{"formula": "NiAc3SbO8", "sg": "R-3m", "xc": "ML-r2SCAN+U", "shear modulus [GPa]": 68}
{"formula": "Ba4RhPt", "sg": "C2/c", "xc": "ML-r2SCAN+rVV10", "shear modulus [GPa]": 8}
{"formula": "Ge3Mo2S12", "sg": "P21/c", "xc": "ML-r2SCAN+rVV10", "shear modulus [GPa]": 12}
{"formula": "TaTi13Ge6C4", "sg": "Immm", "xc": "ML-DFT-r2SCAN", "shear modulus [GPa]": 98}
{"formula": "Cu3AgAl2", "sg": "P-3m1", "xc": "ML-DFT-r2SCAN", "shear modulus [GPa]": 46}
{"formula": "Ca7Ga17W2Se35", "sg": "P1", "xc": "ML-DFT-r2SCAN", "shear modulus [GPa]": 17}
{"formula": "C10H28Ca2N2O18", "sg": "P-1", "xc": "ML-r2SCAN+U+rVV10", "shear modulus [GPa]": 12}
{"formula": "Li2Cu2O3", "sg": "I4/mmm", "xc": "ML-DFT-r2SCAN", "shear modulus [GPa]": 47}